# Neural-network predictions for real and hypothetical materials (not calculations)

At the ML-r2SCANh level, AgZn2AuS4 (space group Cmmm) shows a predicted VBM–CBM gap of 0.03 eV.